Values estimated by a neural network for materials that may not exist (not simulated directly).

Co3Pt4Al [I4/mmm]; ML-r2SCAN meta-GGA; interband ε2 (1 eV): 37.5
La4Ru2Sn [Cc]; ML-r2SCAN meta-GGA; interband ε2 (1 eV): 32.4
TiHf2Ni [P4/mmm]; ML-r2SCAN meta-GGA; interband ε2 (1 eV): 45.7
BaSr14Mg [I4/m]; ML-r2SCAN meta-GGA; interband ε2 (1 eV): 24.3